Estimates, from a fitted model

# ML-estimated band gap [electronvolts]; ML-estimated mean atomic volume [Å³]; ML-estimated thermal conductivity [W/(m K)]; ML-estimated linear thermal expansion coefficient [10⁻⁶/K]; ML-estimated bulk modulus K [GPa]
CsDyGeS$_4$: 3.2, 27.5, 1.1, 17, 25.4
AgMg$_2$GaO$_4$ (I$\bar{4}$2m, #121): 2.7, 12.52, 4.4, 5.3, 118
Lu$_{0.85}$Tb$_{0.15}$VO$_4$: 3.7, 13.03, 6.6, 4.5, 141
CoAg$_3$Ge$_3$S$_6$N$_{10}$: 2.5, 19.18, 1.7, 14, 29.7
SrSm$_2$O$_4$ (Pnma, #62): 5.1, 15.59, 2.1, 12, 110
Cs2Au(IO3)5: 2.6, 17.69, 0.9, 29, 24.4
NiMo$_3$Br$_8$O$_6$: 1.7, 23.9, 1.4, 23, 15.8
Ag$_2$Sr(CO$_3$)$_2$: 3.5, 13.06, 1.1, 21, 63
Kr$_{0.75}$As$_{0.25}$ (Fm$\bar{3}$m, #225): 6.0, 40.1, 2.9, 41, 6.1
PbSb$_2$S$_4$: 1.5, 24.7, 0.8, 18, 29.1
LaCu$_{0.4}$Te$_{1.85}$S$_{0.15}$: 0.69, 29.2, 0.8, 14, 55
CsAgGeSe3: 1.9, 31.1, 0.35, 23, 17.5
Rb2CuI3Cl5: 1.5, 33.2, 0.55, 38, 11.4
GeO$_{0.1}$S$_{1.9}$: 3.4, 24.4, 2.8, 10, 21.8
Be$_3$In$_2$Mo$_6$O$_{18}$: 1.5, 10.73, 5.7, 7.6, 180
Li$_{0.77}$Ag$_{0.23}$AlSe$_2$: 3.3, 23.1, 1.5, 11, 42.0